Rough figures, taken from calculations and perturbed at random

At the approximate HSE06 level, Hf on Al's site next to O on N's site in wurtzite AlN (P63mc) shows a transition level above valence band (+1/0) of 4.3 eV.
According to approximate HSE06, a La_Al substitution paired with Zn in place of one Al atom in corundum (Al2O3) has a ε(0/-1) above the valence band maximum of 1.52 eV.